Within ML-GW (G₀W₀@HSE06), lanthanum orthoborate (R-3c, No. 167) is found to have an estimated band gap of 8.0 eV.
Within ML-r2SCAN meta-GGA, a (1 0 3)-oriented surface of Ba2CuNiAg (I-4, No. 82) is found to have a work function of 2.4 eV.